zincospiroffite (Zn<sub>2</sub>Te<sub>3</sub>O<sub>8</sub>), point defect Br<sub>Te</sub> by ML-r2SCAN with HSE06 band edges (remark: further charges may be stable) → charge-state transition level (+/0) referenced to the VBM 2.22 eV
45.4TiO<sub>2</sub>·33.5HfO<sub>2</sub>·8.1Y<sub>2</sub>O<sub>3</sub>·13SiO<sub>2</sub> glass by ML-r2SCAN+rVV10 (remark: a learned potential made the glass) → ΔE<sub>form</sub> -3.49 eV/atom